{"compound": "C26H46O4", "space_group": "P-1, triclinic", "method": "ML-r2SCAN + spin-orbit coupling", "r²SCAN bandgap including SOC [eV]": 3.57}
{"compound": "CuFe3PO14SH6", "space_group": "R3m, rhombohedral", "method": "ML-r2SCAN+U shifted to the HSE06 gap", "refractive index at 589 nm": 1.87}
{"compound": "InCu4Zr", "space_group": "F-43m, cubic", "method": "ML-r²SCAN", "mass per unit volume [g cm⁻³]": 8.84}
{"compound": "TeIrGe2", "space_group": "Cmcm, orthorhombic", "method": "ML-r²SCAN", "ε2^inter(2 eV)": 15.6}
{"compound": "PtZr2AlO", "space_group": "P4/mmm, tetragonal", "method": "ML-r²SCAN", "ε2^inter(3 eV)": 11.3}
{"compound": "La12Am2Mn9Si12Mo3", "space_group": "P1, triclinic", "method": "ML-r²SCAN", "saturation magnetization [T]": 0.135}
{"compound": "KNaS", "space_group": "Pnma, orthorhombic", "system": "for T = 300 K", "method": "ML-r2SCAN+rVV10", "median mean free path Λ of thermal energy carriers [nm]": 13.7}
{"compound": "Pa2RaO6", "space_group": "P-3m1, trigonal", "method": "ML-r²SCAN", "m*h,∥c [mₑ]": 2.62}
{"compound": "VMn2O6", "space_group": "P42/mnm, tetragonal", "system": "for T = 300 K", "method": "ML-r2SCAN+U", "constant-volume heat capacity [MJ/(m³ K)]": 3.10}
{"compound": "ZrNd2Se5", "space_group": "P1, triclinic", "system": "for T = 300 K", "method": "ML-r²SCAN", "constant-volume heat capacity [MJ/(m³ K)]": 1.59}
{"compound": "ruthenium diarsenide", "space_group": "Pnnm, orthorhombic", "system": "for T = 300 K", "method": "ML-r²SCAN", "κL at 100 nm grain size [W m⁻¹ K⁻¹]": 19.5}
{"compound": "V4Li2O11", "space_group": "R-3c, rhombohedral", "method": "ML-HSE", "sub-bandgap reflectance": 0.152}
{"compound": "BeBaCsBSe4", "space_group": "Cmc21, orthorhombic", "method": "ML-r²SCAN", "largest longitudinal piezoelectric modulus d [pC/N]": 5.7}
{"compound": "Co2Mo2Ti3Si2", "space_group": "R-3m, rhombohedral", "method": "ML-r²SCAN", "volume [Å³ per atom]": 13.6}
{"compound": "Ca4In2Te2S5", "space_group": "P4/mbm", "method": "ML-r2SCAN+rVV10", "net spin moment [μB/atom]": 0.000}
{"compound": "RhMn2Na5F12", "space_group": "P-1, triclinic", "method": "ML-r2SCAN+U", "max. atomic moment [Bohr magnetons]": 4.2}
{"compound": "Cu5TiY2B2", "space_group": "Pm, monoclinic", "method": "ML-r²SCAN", "R(450 nm) [%]": 46.5}
{"compound": "AlCdNaF6", "space_group": "P1, triclinic", "method": "ML-r²SCAN", "average LO phonon energy [meV]": 46.7}
{"compound": "Y3Pt3In", "space_group": "Cmcm", "method": "ML-r²SCAN", "bulk resistivity times mean free path along the axis where the product is largest [×10⁻¹⁶ Ω m²]": 36.1}
{"compound": "Ir2CoTa2LuY2", "space_group": "F-43m, cubic", "method": "ML-r²SCAN", "daylight transmittance of a 10 nm film [%]": 23.7}
{"compound": "ZrAg3Sc3Se8", "space_group": "R-3m, rhombohedral", "method": "ML-r2SCAN + spin-orbit coupling", "linear-in-k valence-band spin-splitting parameter [eV Å]": 0.0000}
{"compound": "CaNi2O3", "space_group": "Imm2, orthorhombic", "method": "ML-HSE", "refractive index": 2.12}
{"compound": "Fr2KNiF6", "space_group": "I4/mmm", "method": "ML-r2SCAN+U", "energy separation to the next valence band of the same spin [eV]": 0.728}
{"compound": "InLa4N3", "space_group": "P63/mmc, hexagonal", "method": "ML-r²SCAN", "isochoric specific heat capacity (298 K) [J/g·K]": 0.259}